Surrogate-model predictions

tetragonal SrHBr(001) on a cubic TaRuSb(110) substrate by ML-predicted r²SCAN+rVV10 -> work of separation W_sep 0.5 J/m^2